C4H3BrClN3 (space group P21/c)
functional: ML-r²SCAN with spin–orbit coupling
valence spin splitting coefficient α: 0.0000 eV Å

orthorhombic Ba3GeI2 (space group Fddd, orthorhombic)
functional: ML-r²SCAN with spin–orbit coupling
valence spin splitting coefficient α: 0.0000 eV Å

monoclinic BiN2Cl (space group P21/c, monoclinic)
functional: ML-r²SCAN with spin–orbit coupling
valence spin splitting coefficient α: 0.0000 eV Å

tetragonal Ba3GeO5 (space group I4/mcm, tetragonal)
functional: ML-r²SCAN with spin–orbit coupling
valence spin splitting coefficient α: 0.0000 eV Å

Fr2CuBr3 (space group C2/c)
functional: ML-r²SCAN with spin–orbit coupling
valence spin splitting coefficient α: 0.0000 eV Å

monoclinic Re4Si2H18C9Br8Cl4 (space group P21/c, monoclinic)
functional: ML-r²SCAN with spin–orbit coupling
valence spin splitting coefficient α: 0.0000 eV Å

orthorhombic CaVO5SeH (space group Pbca, orthorhombic)
functional: ML-r²SCAN with spin–orbit coupling
valence spin splitting coefficient α: 0.0000 eV Å

triclinic Nb4Ca3O12F2 (space group P-1, triclinic)
functional: ML-r²SCAN with spin–orbit coupling
valence spin splitting coefficient α: 0.0000 eV Å